{"formula": "Ca₄ZnIn₁₂", "sg": "Im3̄m, cubic", "xc": "ML-r²SCAN", "interband imaginary permittivity ε″ at 2 eV": 15.9}
{"formula": "La₂Si₄Zn₃Ga", "sg": "Pmmm, orthorhombic", "xc": "ML-r²SCAN", "interband imaginary permittivity ε″ at 2 eV": 24.1}